Surrogate-model predictions

When a substitutional magnesium impurity at the hafnium site adjacent to a substitutional phosphorus impurity at the oxygen site in m-HfO2 is calculated with ML-estimated HSE06 (remark: shallow levels aren't counted), the transition level above valence band (+1/-1) is 3.2 eV.
When In on Ga's site next to interstitial Cr in beta-Ga2O3 (C2/m) is calculated with surrogate HSE06 (remark: shallow levels aren't counted), the transition level above valence band (+1/0) is 3.75 eV.
We ran ML-estimated HSE06 on a substitutional hafnium impurity at the silicon site adjacent to a substitutional sulfur impurity at the oxygen site in sinoite (Si2N2O) (remark: shallow levels aren't counted) and found that its transition level above valence band (+4/+3) is 0.11 eV.
When a lithium interstitial adjacent to a nitrogen interstitial in 4H-SiC (#186) is calculated with ML-estimated HSE06 (remark: shallow levels aren't counted), the transition level above valence band (+2/+1) is 0.34 eV.
When a substitutional indium impurity at the aluminum site adjacent to a hydrogen interstitial in wurtzite AlN is calculated with surrogate HSE06 (remark: shallow levels aren't counted), the transition level above valence band (+1/-1) is 3.22 eV.
We ran ML-HSE06 on Ge on In's site next to interstitial Cu in bixbyite In2O3 (Ia-3) (remark: shallow levels aren't counted) and found that its transition level above valence band (+3/+2) is 1.11 eV.
We ran ML-estimated HSE06 on a substitutional bromine impurity at the tellurium site adjacent to a hydrogen interstitial in zinc-blende CdTe (remark: shallow levels aren't counted) and found that its transition level above valence band (+2/0) is 0.88 eV.
We ran surrogate HSE06 on a substitutional zirconium impurity at the gallium site adjacent to interstitial gallium in wurtzite GaN (#186) (remark: shallow levels aren't counted) and found that its transition level above valence band (+4/+2) is 1.52 eV.
We ran ML-predicted HSE06 on a substitutional yttrium impurity at the lanthanum site adjacent to a lithium interstitial in hexagonal La2O3 (#164) (remark: shallow levels aren't counted) and found that its transition level above valence band (0/-1) is 5.06 eV.
When a vacancy of S next to interstitial Cu in 2H-MoS2 (P63/mmc) is calculated with ML-HSE06 (remark: shallow levels aren't counted), the transition level above valence band (0/-1) is 0.81 eV.
When a substitutional tellurium impurity at the oxygen site adjacent to a vacancy on the oxygen sublattice in monoclinic ZrO2 (#14) is calculated with ML-estimated HSE06 (remark: shallow levels aren't counted), the transition level above valence band (+4/+2) is 1.52 eV.
When Ga on O's site next to Ge on Hf's site in HfZrO4 (Pc) (an ordered alloy) is calculated with ML-predicted HSE06 (remark: shallow levels aren't counted), the transition level above valence band (-1/-2) is 4.24 eV.
We ran ML-HSE06 on Ag on Si's site next to C on O's site in α-quartz SiO2 (P3221) (remark: shallow levels aren't counted) and found that its transition level above valence band (-2/-3) is 6.18 eV.
We ran ML-estimated HSE06 on a substitutional carbon impurity at the boron site adjacent to a substitutional niobium impurity at the boron site in h-BN (#194) (remark: shallow levels aren't counted) and found that its transition level above valence band (0/-1) is 4.55 eV.
When a substitutional cadmium impurity at the zinc site adjacent to a substitutional copper impurity at the zinc site in wurtzite ZnO (#186) is calculated with surrogate HSE06 (remark: shallow levels aren't counted), the transition level above valence band (+1/0) is 0.37 eV.
We ran estimated HSE06 on a substitutional phosphorus impurity at the beryllium site adjacent to a cobalt interstitial in wurtzite BeO (#186) (remark: shallow levels aren't counted) and found that its transition level above valence band (+5/+3) is 2.21 eV.
When a substitutional calcium impurity at the titanium site adjacent to a substitutional niobium impurity at the titanium site in rutile TiO2 is calculated with ML-estimated HSE06 (remark: shallow levels aren't counted), the transition level above valence band (+1/-1) is 0.5 eV.
We ran surrogate HSE06 on a substitutional arsenic atom adjacent to a cobalt interstitial in diamond cubic Si (remark: shallow levels aren't counted) and found that its transition level above valence band (+2/+1) is 0.66 eV.
We ran ML-HSE06 on a substitutional lanthanum impurity at the yttrium site adjacent to a substitutional zinc impurity at the yttrium site in bixbyite Y2O3 (remark: shallow levels aren't counted) and found that its transition level above valence band (-1/-3) is 5.35 eV.
When a substitutional calcium impurity at the indium site adjacent to a vacancy on the gallium sublattice in CuAu-I ordered InGaAs2 (ordered alloy) is calculated with surrogate HSE06 (remark: shallow levels aren't counted), the transition level above valence band (0/-1) is 0.06 eV.
When a substitutional gallium atom adjacent to a substitutional magnesium atom in diamond (C) is calculated with ML-HSE06 (remark: shallow levels aren't counted), the transition level above valence band (+1/0) is 1.11 eV.
We ran ML-HSE06 on a substitutional silicon impurity at the sulfur site adjacent to a fluorine interstitial in zinc-blende ZnS (#216) (remark: shallow levels aren't counted) and found that its transition level above valence band (-2/-3) is 2.66 eV.
When a substitutional chlorine impurity at the arsenic site adjacent to a lithium interstitial in zinc-blende GaAs is calculated with ML-estimated HSE06 (remark: shallow levels aren't counted), the transition level above valence band (+3/+1) is 0.56 eV.
When a substitutional strontium impurity at the zirconium site adjacent to a substitutional zinc impurity at the zirconium site in zircon (ZrSiO4) is calculated with ML-HSE06 (remark: shallow levels aren't counted), the transition level above valence band (-2/-3) is 1.87 eV.
We ran estimated HSE06 on a substitutional lutetium impurity at the scandium site adjacent to a substitutional phosphorus impurity at the oxygen site in bixbyite Sc2O3 (remark: shallow levels aren't counted) and found that its transition level above valence band (+1/-1) is 2.74 eV.
We ran ML-estimated HSE06 on P on Al's site next to interstitial Co in alpha-Al2O3 (R-3c) (remark: shallow levels aren't counted) and found that its transition level above valence band (+1/-1) is 5.43 eV.
When a substitutional carbon impurity at the tin site adjacent to a substitutional gallium impurity at the tin site in tetragonal rutile SnO2 is calculated with ML-estimated HSE06 (remark: shallow levels aren't counted), the transition level above valence band (+1/0) is 0.66 eV.
We ran ML-estimated HSE06 on a substitutional nitrogen impurity at the phosphorus site adjacent to a vacancy on the indium sublattice in cubic InP (#216) (remark: shallow levels aren't counted) and found that its transition level above valence band (-1/-2) is 0.65 eV.